Q: What does ML-r²SCAN + SOC give for C22H27Cl2NPb (C2, no. 5)?
A: The valence-band spin-splitting coefficient α is 0.0972 eV Å.

Task: estimate the ML-r2SCAN result for Sr2Au3Zn4Mg (P-4m2, no. 115).
Answer: electrical resistivity times electron MFP 13.6 ×10⁻¹⁶ Ω m²

Q: What does ML-r²SCAN shifted to the HSE06 gap give for V2Te2O9 (Fdd2)?
A: The direct absorption onset at α = 10 μm⁻¹ is 3.94 eV.

Task: estimate the ML-r²SCAN+U result for Ca2NiSbO6 (I4/m, no. 87).
Answer: vibrational free energy at 100 K 62.7 meV atom⁻¹

Q: What does ML-r2SCAN give for KRbAl2Te2S2 (I-4) (at 300 K)?
A: The median phonon lifetime (heat-carrying modes) is 5.3 ps.

Q: What does ML-r²SCAN+rVV10 give for a neutral Mg vacancy in Mg5Te4S (R3m)?
A: The total magnetic moment change ΔM upon vacancy formation is 0.005 μB.

Task: estimate the ML-r2SCAN result for Ba2HfOS3 (Immm).
Answer: specific heat cv at 298 K 0.284 J g⁻¹ K⁻¹

Q: What does ML-r2SCAN give for MnIrAs (P4/nmm)?
A: The E is 138 GPa.

Q: What does ML-r²SCAN+rVV10 give for cubic CdS (110) on CaCd2Sb2 (0001)?
A: The interfacial dipole energy is 0.84 eV.

Q: What does ML-r2SCAN give for Sr2Zn2As2N (C2/m)?
A: The E is 91 GPa.

Q: What does ML-r2SCAN give for VCuZn3 (C2/m, no. 12)?
A: The real part ε1 of the complex permittivity for 633 nm light is 0.9.

Q: What does ML-r2SCAN give for HoTe2 (P4/nmm, no. 129)?
A: The electronic DOS at the Fermi energy is 0.151 per eV per atom.